| formula | space group | case | theory | remark | result |
|---|---|---|---|---|---|
| amorphous silicon tin indium oxide (Si0.77Sn0.17In0.06O1.97) | - | - | ML-r2SCAN+rVV10 | a learned potential made the glass | material density 3.1 g/cm³ |
| hexagonal BaGeTeO6 | P-6c2, hexagonal | F atom occupying an O lattice site | ML-r2SCAN with HSE06 band edges | further charges may be stable | (0/-) level relative to the valence band maximum 3.7 eV |
| (10-10)-oriented hexagonal zirconium carbide surface | P-6m2, hexagonal | - | ML-RPBE | - | DFT (RPBE) adsorption energy for C* 1.2 eV |
| film of hexagonal CrSb(10-10) on hexagonal Mg(10-10) | - | - | ML-r2SCAN+rVV10 | this method failed a lab check | interfacial work of separation 1.6 J/m2 |
| amorphous Te-Ge-P (40 at.% Ge and 8 at.% P, balance Te) | - | - | ML-r2SCAN+rVV10 | a learned potential made the glass | formation energy 0.1 eV/atom |
| amorphous Si-Ti-O (cation ratio Si:Ti = 67:33) | - | - | an ML model of a learned potential | - | mass density ρm 2.6 g/cm³ |
| orthorhombic Ta3N2 | Pbcn, orthorhombic | - | ML-r2SCAN+rVV10 | - | elastic shear modulus 175 GPa |
| Ti3RuIr | I4mm | - | ML-DFT (r2SCAN) | - | unscreened plasma frequency 3.5 eV |